Surrogate-model predictions for materials that may not exist.

Cd3GdO [R3c] / ML-DFT (PBEsol) / electrical resistivity at 300 K 31 μΩ cm
MgV2O6 [C2/m] / ML-r2SCAN+rVV10 / r2SCAN-BTE orientationally averaged lattice thermal conductivity at room temperature in the isotopically pure limit 6 W/m·K
Ba4Mn3V2Ru3O18 [C2/c] / ML-r2SCAN+U / predicted band-gap energy 0.5 eV
Si0.28125Ge0.71875/Si0.6875Ge0.3125 on Ge(001) / ML-HSE06 + spin-orbit coupling (remark: this method failed a lab check) / conduction band offset (second layer relative to the first layer) -0.4 eV